According to ML-r²SCAN, Ga$_3$In$_2$O$_{15}$Rh$_3$W in C2/c, no. 15 has a total (electronic + ionic) dielectric constant of 16.1. According to ML-r²SCAN, Pa2PuO7 in R-3m has a total (electronic + ionic) dielectric constant of 28.4. At the ML-r²SCAN level, CaCO$_3$·H$_2$O in Cmcm, no. 63 shows a total (electronic + ionic) dielectric constant of 6.18. According to ML-HSE, Ba$_4$Fe$_2$O$_7$ in P2$_1$/c, no. 14 has a total (electronic + ionic) dielectric constant of 18.8. At the ML-r2SCAN and r2SCAN+rVV10 level, C$_{10}$H$_{24}$BrV$_2$NaO$_5$ in C2, no. 5 shows a total (electronic + ionic) dielectric constant of 3.94. According to ML-r2SCAN and r2SCAN+rVV10, F$_5$Fr$_2$K$_3$ in Pm$\bar{3}$m, no. 221 has a total (electronic + ionic) dielectric constant of 7.9. According to ML-r²SCAN, CdHf$_4$O$_{24}$P$_2$Pa$_4$ in P3m1, no. 156 has a total (electronic + ionic) dielectric constant of 19.8. At the ML-r²SCAN level, Mg$_3$O$_7$Zr$_2$ in Cmcm, no. 63 shows a total (electronic + ionic) dielectric constant of 31.8. At the ML-r2SCAN+U and HSE06 level, CrCs$_2$F$_6$ in Fm$\bar{3}$m, no. 225 shows a total (electronic + ionic) dielectric constant of 5.13. According to ML-r²SCAN, KO$_4$PrTi in P4/nmm, no. 129 has a total (electronic + ionic) dielectric constant of 20.1. At the ML-r²SCAN level, Ba3YIrS6 in P3 shows a total (electronic + ionic) dielectric constant of 13.9. At the ML-r2SCAN and HSE06 level, CoCuO$_2$Rb in Pm, no. 6 shows a total (electronic + ionic) dielectric constant of 7.3. According to ML-r²SCAN, Cu$_4$GaO$_8$Sb in Cmmm, no. 65 has a total (electronic + ionic) dielectric constant of 12.2. At the ML-r2SCAN and r2SCAN+rVV10 level, BeNa$_4$S$_9$Zn$_6$ in R3m, no. 160 shows a total (electronic + ionic) dielectric constant of 9.0. According to ML-r²SCAN, GaNb$_2$Rh$_2$Sb in I$\bar{4}$2d, no. 122 has a total (electronic + ionic) dielectric constant of 31.0. At the ML-r²SCAN level, H$_6$NiSr in R$\bar{3}$m, no. 166 shows a total (electronic + ionic) dielectric constant of 11.0. At the ML-r²SCAN level, KBa4Be2Zr2B6O18Cl3 in P42nm shows a total (electronic + ionic) dielectric constant of 9.5. At the ML-r2SCAN and r2SCAN+rVV10 level, In$_2$Se$_4$Sr in R$\bar{3}$m, no. 166 shows a total (electronic + ionic) dielectric constant of 10.4. According to ML-r²SCAN, Bi2(SeO4)(PbO3)2 in C2/c has a total (electronic + ionic) dielectric constant of 30.7. At the ML-r²SCAN level, AlGaO$_4$Pb in Pnma, no. 62 shows a total (electronic + ionic) dielectric constant of 16.7. At the ML-r2SCAN and HSE06 level, YBiH$_2$C in I$\bar{4}$3m, no. 217 shows a total (electronic + ionic) dielectric constant of 28.6. At the ML-r2SCAN and r2SCAN+rVV10 level, AgCl in P63mc shows a total (electronic + ionic) dielectric constant of 6.02. According to ML-HSE, Li4Ge6WO17 in Ccc2 has a total (electronic + ionic) dielectric constant of 12.2. According to ML-r²SCAN, Li$_2$MnO$_{10}$Si$_4$ in P$\bar{1}$, no. 2 has a total (electronic + ionic) dielectric constant of 5.83. According to ML-r²SCAN, MgAlH5 in C2221 has a total (electronic + ionic) dielectric constant of 9.0. According to ML-r2SCAN and r2SCAN+rVV10, BaSrMgP2 in Cmc21 has a total (electronic + ionic) dielectric constant of 15.0. At the ML-PBEsol+U level, Mo$_7$Nd$_7$O$_{40}$Rb$_4$U$_3$ in P1, no. 1 shows a total (electronic + ionic) dielectric constant of 15.5. According to ML-r²SCAN, Al$_3$N$_4$Y in P2/c, no. 13 has a total (electronic + ionic) dielectric constant of 16.8. At the ML-r2SCAN and r2SCAN+rVV10 level, Cd$_2$Cs$_2$LaS$_3$Te$_3$Y in P$\bar{1}$, no. 2 shows a total (electronic + ionic) dielectric constant of 11.2. At the ML-r2SCAN and r2SCAN+rVV10 level, BaSe$_4$Tm$_2$ in P$\bar{1}$, no. 2 shows a total (electronic + ionic) dielectric constant of 14.3. At the ML-r²SCAN level, F$_5$OTiY in I4mm, no. 107 shows a total (electronic + ionic) dielectric constant of 8.2. At the ML-r2SCAN+U and HSE06 level, La2Hg2ClO4F in Cmc21 shows a total (electronic + ionic) dielectric constant of 14.0.